In place of calculations or measurements, all entries below give a machine-learned model's estimate of what the named method would yield. Some random noise has been added.

In ML-estimated r2SCAN, the segregation energy (final minus initial energy as the dopant leaves the semiconductor interior for the best interface site) associated with a single Ni interstitial at the boundary between Si(110) and a film of MoN (remark: an idealized interface) is about -0.4 eV.
ML-estimated HSE06 predicts the defect binding energy (pair and separate parts all uncharged, positive means bound) for a complex of the Pt_Ti substitutional defect and a vacant O site at nearest-neighbour separation in anatase TiO2 to be 3.2 eV.
For Li at an interstitial site at the boundary between Si(111) and a film of Os (remark: an idealized interface), ML-estimated r2SCAN gives the segregation energy (minimum dopant energy over interface sites minus its energy within the semiconductor) as about 0.02 eV.
Density functional theory with ML-estimated HSE06 puts the binding energy (neutral pair relative to its separate neutral parts, positive if bound) for a pair of adjacent defects in monolayer MoSe2 comprising Be on the Mo sublattice and a vacancy on the Mo sublattice at 1.5 eV.
For the Hf_Si substitutional defect with a single Cl atom replacing O as its nearest neighbour in zircon, ZrSiO4, the neutral binding energy (referenced to the two isolated neutral defects, positive if pairing is favoured) expected from ML-estimated HSE06 is 2.0 eV.
The ML-estimated r2SCAN+rVV10 number for the work of separation of the NiAl(110)/Si-ended Ti3SiC2(0001) (312 MAX structure) stack with 0.44 ML of S between the layers (remark: this method has passed no lab check, and failed one on pairs that react) is 0.6 J/m2.
For a system consisting of a pair of adjacent defects in Hf0.5Zr0.5O2 in hafnia's polar orthorhombic form, with Hf and Zr in alternate (001) planes comprising H substituting for O and Zn occupying one Zr site, the ML-estimated HSE06 binding energy (cost of moving the two defects far apart, all species neutral) is about 1.7 eV.
At the ML-estimated r2SCAN level, the interfacial segregation energy for a single Hf interstitial at the interface of CuAl2 (relaxed from COD 9012196) on Si(001) (remark: an idealized interface) is -2.7 eV.
For the best-site segregation energy (interface minus semiconductor interior) of amorphous Al0.6Nd0.4O1.5 on Si(001) with a single Zn atom replacing Si at the interface (remark: an idealized interface; a learned potential made the glass), ML-estimated r2SCAN yields 0.2 eV.
Note on a film of Cu(111) on WSi2(001) (molybdenum disilicide structure) with 12.2 C atoms per square nanometre at the interface (remark: not checked against measurements): relaxed separation work (lower of the values for leaving the impurity on the film or on the substrate) with ML-estimated r2SCAN is 1.1 J/m2.
